| crystal | method | remark | predicted Tauc gap [eV] |
|---|---|---|---|
| amorphous Zr₂₃Ta₄.₄Mg₃.₇Hf₂.₇O₆₆.₂ | ML-r2SCAN with HSE06's shift | a learned potential made the glass; this method failed a lab check | 5.02 |